{"compound": "GeSi2As3", "space_group": "C2/m", "system": "Se on As's site", "method": "ML-DD-RSH-CAM", "remark": "further charges may be stable", "trap level Et − Ev (+1/0) [eV]": 1.22}